| Compound | Method | Remark | W_sep [J m⁻²] |
|---|---|---|---|
| Pmc21 ScAlN2(010) [wurtzite (10-10)] on Fm-3m BaF2(110) | ML-r2SCAN+rVV10 | this method failed a lab check | 1.07 |
| orthorhombic ScGe(001)/orthorhombic LaYO3(100) | ML-r2SCAN+rVV10 | this method failed a lab check | 1.50 |